Surrogate-model predictions

We ran ML-r²SCAN+rVV10 on a D019 Ti₃Al(0001)/cubic CoSi₂(111) junction and found that its work per unit area to separate the interface into two free surfaces is 3.99 J m-2.